# Predictions of a model fitted to DFT for real and hypothetical materials (not simulated directly)

Calculations on NbO<sub>2</sub> (110) (I4<sub>1</sub>/a) with ML-RPBE yield an adsorption energy of H by RPBE of 0.01 eV.
With ML-DFT-r2SCAN, we obtain for melt-quenched amorphous S<sub>0.72</sub>Sb<sub>0.25</sub>P<sub>0.03</sub> (remark: a learned potential made the glass) a static dielectric constant of 14.0.
Calculations on Be<sub>2</sub>Ba<sub>3</sub>Si<sub>2</sub>N<sub>6</sub> (11-1) (C2/c) (from the bulk band edges) with ML-DFT-HSE06 yield an ionization potential of 2.71 eV.
With ML-r2SCAN with HSE06's shift, we obtain for melt-quenched amorphous In<sub>0.41</sub>P<sub>0.24</sub>Zn<sub>0.22</sub>W<sub>0.13</sub>O<sub>1.82</sub> (remark: a learned potential made the glass; this method failed a lab check) an estimated Tauc gap of 3.86 eV.
With ML-r2SCAN+rVV10, we obtain for Cs2TlMnICl5 (P4/mmm) a formation energy of -1.69 eV per atom.
Calculations on CuGa<sub>8</sub>Zn<sub>3</sub>Ti<sub>4</sub> (Cmcm) with ML-r2SCAN+rVV10 yield an estimated band gap of 0.00 eV.
With ML-DFT-r2SCAN, we obtain for Bi2Hf3IrNi3Sn2Zr5 (I-4) a plasma frequency of 1.77 eV.
With ML-r2SCAN+rVV10, we obtain for monolayer MoS2 on Cu3Au(111) a unrelaxed work of separation of 0.84 J/m².
Calculations on Al<sub>2</sub>GeSe<sub>4</sub> (121) (Pnma) (from the bulk band edges) with ML-DFT-HSE06 yield an ionization potential of 6.01 eV.
Calculations on GaCo<sub>4</sub>AgSe<sub>8</sub> (F-43m) with ML-DFT-HSE06 yield an estimated band gap of 1.01 eV.
With an ML model of the study of adsorption in HSE06+D4 (starting from r2SCAN's structures), we obtain for Pt<sub>2</sub>SbAl (110) (Fm-3m) an adsorption energy of O by HSE06+D4 of 0.10 eV.
Calculations on a dilute Ti solute in Zr (P63/mmc) with ML-DFT-r2SCAN yield a heat of solution from its element of 0.26 eV.
With ML-DFT-r2SCAN, we obtain for Ti2AuB2 (Cmmm) an estimated band gap of 0.00 eV.
With ML-r2SCAN+rVV10 with HSE06 band edges, we obtain for Ag(001) on a La<sub>2</sub>SiO<sub>5</sub>(−101) substrate an electron barrier of 2.81 eV.
Calculations on melt-quenched amorphous Al<sub>0.46</sub>Ta<sub>0.29</sub>Sr<sub>0.25</sub>O<sub>1.67</sub> with ML-DFT-HSE06 (remark: a learned potential made the glass) yield an estimated gap with tail states of 5.19 eV.
With ML-DFT-r2SCAN, we obtain for BiSr<sub>2</sub>BrO<sub>6</sub> (Pmn2<sub>1</sub>) a formation energy of -1.64 eV per atom.
Calculations on Rh<sub>3</sub>N (Pnma) with ML-DFT-r2SCAN yield a plasma frequency of 3.79 eV.
With ML-r2SCAN+rVV10, we obtain for amorphous Ge56Sb7Se25Te12 (remark: a learned potential made the glass) a Young's modulus of 39.4 GPa.
Calculations on a neutral hafnium vacancy (V<sub>Hf</sub>) in HfZr<sub>3</sub>N<sub>4</sub> (R-3m) (hafnium-rich environment) with ML-DFT-r2SCAN yield a formation energy of 2.76 eV.
With ML-DFT-r2SCAN, we obtain for Mn<sub>26</sub>HfSi<sub>6</sub>B<sub>3</sub> (I4/mmm) a plasma frequency of 1.42 eV.
With ML-r2SCAN with HSE06 band edges, we obtain for Y on Cd's site in CdS (F-43m) (in the growth that favours it most) (remark: further charges may be stable) a formation energy with Fermi level in mid gap of 0.20 eV.
With ML-r2SCAN+rVV10, we obtain for the (116) surface of YBiO2Te (I4mm) a surface energy of 0.87 J/m².
Calculations on TaHTeSe (R3m) with ML-r2SCAN+rVV10 yield a hole mass of 0.74 m_e.
With ML-r2SCAN+rVV10, we obtain for the (331) surface of Gd2RhHg (Fm-3m) a work function of 3.32 eV.
With ML-DFT-r2SCAN, we obtain for amorphous SiO<sub>2</sub>/HfO<sub>2</sub> with a mixed-oxide dipole layer (50% In, 50% Lu) (remark: a learned potential made the glass; this method failed a lab check; the HfO2 is largely crystalline) a threshold shift of -0.171 V.
Calculations on Pt and Si on each other's sites in Pt3Si (Fm-3m) (charge: 0) with ML-DFT-r2SCAN yield an energy to exchange two nearby atoms of 1.85 eV.
Calculations on TlIO<sub>7</sub>Se (P2<sub>1</sub>) with ML-r2SCAN+rVV10 yield a hole mass of 7.7 m_e.
With ML-r2SCAN+rVV10, we obtain for Cu<sub>3</sub>Te<sub>2</sub>S (P6<sub>3</sub>/mmc) a formation energy of -0.07 eV per atom.
Calculations on the interface of AlGaAs (Al fraction 0.1875) with InGaAs (In fraction 0.6875) on GaAs(001) with ML-HSE06 + SOC (remark: this method failed a lab check) yield a hole barrier from the first layer into the second of -0.35 eV.
With ML-DFT-r2SCAN, we obtain for melt-quenched amorphous Si<sub>0.54</sub>Li<sub>0.2</sub>Zr<sub>0.13</sub>Al<sub>0.13</sub>O<sub>1.64</sub> (remark: a learned potential made the glass) a static dielectric constant of 6.70.
With ML-r2SCAN with HSE06's shift, we obtain for melt-quenched amorphous Te<sub>0.54</sub>As<sub>0.32</sub>Ge<sub>0.14</sub> (remark: a learned potential made the glass; this method failed a lab check) an estimated Tauc gap of 0.69 eV.
Calculations on NbIr3 on H-terminated diamond(110) with ML-DFT-r2SCAN yield an interface energy of 1.92 J/m².